crystal & symmetry & method & remark & result \\
\hline
Ti₃Si deposited on a-HfO₂, interfacial oxygen 4.5 nm⁻² & - & ML-r2SCAN meta-GGA & a learned potential made the glass; this method failed a lab check & effective work function 3.7 eV \\
SnGeS₄ & P4̄2c & ML-r²SCAN and r²SCAN+rVV10 & - & static dielectric constant 9 \\